Surrogate-model predictions for real and hypothetical materials (not calculations):

Compound & Symmetry & System & Functional & Remark & Result \\
\hline
Li$_2$Cs$_2$GeO$_4$ & Pbcn & at 300 K & ML-r²SCAN & - & median group velocity of heat-carrying phonons 1.76 km s⁻¹ \\
YbRh2B2 & I4/mmm & - & ML-r²SCAN & - & ε$_2$^inter(1.5 eV) 16.9 \\
film of Tl(0001) on TiO2-terminated cubic perovskite-type BaTiO$_3$(001) & - & - & ML-r2SCAN+rVV10 & this method failed a lab check & Young contact angle θ$_Y$ 57 deg \\
Pr4V9C19 & Cmmm & - & ML-r²SCAN & 4f moments left out & μ_0M_s 0.006 T \\
AlZnPt$_2$Ni$_2$Zr$_2$ & P$\bar{4}$m2 & - & ML-r²SCAN & - & √⟨v_F²⟩ 4.22 ×10⁵ m/s \\
BaIn2P & P42/nnm & - & ML-r2SCAN+rVV10 & - & reflectance (λ = 633 nm) 44.6 % \\
Li2In3Si2Sb & Imm2 & - & ML-r²SCAN & - & electronic dipole polarizability 33.9 Å³ per formula unit \\
Cu6FeGeO8 & F-43m & - & ML-r²SCAN & - & universal elastic anisotropy index 0.93 \\
Si$_{12}$H$_{10}$INO & P$\bar{1}$ & - & ML-r2SCAN+rVV10 & - & longitudinal sound velocity v$_L$ 3.88 km s⁻¹ \\
MnNi3Sn2 & P63/mmc & - & ML-r²SCAN & - & reflectance (λ = 550 nm) 49.5 % \\
CuAu(101) on Li2O(110) (antifluorite structure) & - & - & ML-r2SCAN+rVV10 & this method failed a lab check & work of adhesion (limited to the metal's work of cohesion) 1.02 J m-2 \\
OsCo$_4$Ga$_2$Mg$_3$O$_{12}$ & P1 & - & ML-HSE06 & - & V/N 10.3 Å^3/atom \\